Rough figures, taken from calculations and perturbed at random

Q: What does approximate HSE06 give for substitutional Zr on the Hf site immediately neighbouring a single Ta atom replacing Hf in ferroelectric orthorhombic HfO2?
A: The -1/-3 level relative to the VBM is 5.51 eV.

Task: estimate the approximate HSE06 result for P on C's site next to interstitial O in 4H-SiC (remark: P_C–O_i(+1) is lower with its parts further apart).
Answer: +1/-1 thermodynamic level (from VBM) 1.99 eV